{"formula": "interface between La(001) and NiSi2(111)", "xc": "ML-r2SCAN+rVV10", "remark": "this method failed a lab check", "equilibrium wetting angle θ_eq [degrees]": 0}
{"formula": "interface between RuAl(110) and RhSi(110)", "xc": "ML-r2SCAN+rVV10", "remark": "this method failed a lab check", "equilibrium wetting angle θ_eq [degrees]": 72}
{"formula": "TiN(001) on Al-ended Ta2AlC(0001) (211 MAX structure)", "xc": "ML-r2SCAN+rVV10", "remark": "this method failed a lab check", "equilibrium wetting angle θ_eq [degrees]": 91}
{"formula": "interface between Sr(001) and LaB6(111)", "xc": "ML-r2SCAN+rVV10", "remark": "this method failed a lab check", "equilibrium wetting angle θ_eq [degrees]": 1}
{"formula": "Pt3Sn(111) on B-ended TaB2(0001) (aluminium diboride structure)", "xc": "ML-r2SCAN+rVV10", "remark": "this method failed a lab check", "equilibrium wetting angle θ_eq [degrees]": 42}
{"formula": "interface between Co(0001) and Mo2N(001)", "xc": "ML-r2SCAN+rVV10", "remark": "this method failed a lab check", "equilibrium wetting angle θ_eq [degrees]": 65}
{"formula": "Mo(110) on NaCl(110) (rock salt structure)", "xc": "ML-r2SCAN+rVV10", "remark": "this method failed a lab check", "equilibrium wetting angle θ_eq [degrees]": 143}
{"formula": "Ca(111) on Al2O3(0001) (corundum structure)", "xc": "ML-r2SCAN+rVV10", "remark": "this method failed a lab check", "equilibrium wetting angle θ_eq [degrees]": 8}
{"formula": "interface between Ni(111) and ZrN(001)", "xc": "ML-r2SCAN+rVV10", "remark": "this method failed a lab check", "equilibrium wetting angle θ_eq [degrees]": 73}
{"formula": "interface between Re(0001) and Sr-ended SrZrO3(010)", "xc": "ML-r2SCAN+rVV10", "remark": "this method failed a lab check", "equilibrium wetting angle θ_eq [degrees]": 133}
{"formula": "interface between Al(111) and Ta2Si(112)", "xc": "ML-r2SCAN+rVV10", "remark": "this method failed a lab check", "equilibrium wetting angle θ_eq [degrees]": 0}
{"formula": "interface between Zn(0001) and MoSi2(101)", "xc": "ML-r2SCAN+rVV10", "remark": "this method failed a lab check", "equilibrium wetting angle θ_eq [degrees]": 0}
{"formula": "interface between Co(0001) and B-ended VB2(0001)", "xc": "ML-r2SCAN+rVV10", "remark": "this method failed a lab check", "equilibrium wetting angle θ_eq [degrees]": 42}
{"formula": "interface between Ru(0001) and Si-ended Mo5Si3(110)", "xc": "ML-r2SCAN+rVV10", "remark": "this method failed a lab check", "equilibrium wetting angle θ_eq [degrees]": 71}
{"formula": "interface between Ga(010) and ZnWO4(010)", "xc": "ML-r2SCAN+rVV10", "remark": "this method failed a lab check", "equilibrium wetting angle θ_eq [degrees]": 118}
{"formula": "In(101) on Pt-ended PtCoO2(0001) (delafossite structure)", "xc": "ML-r2SCAN+rVV10", "remark": "this method failed a lab check", "equilibrium wetting angle θ_eq [degrees]": 0}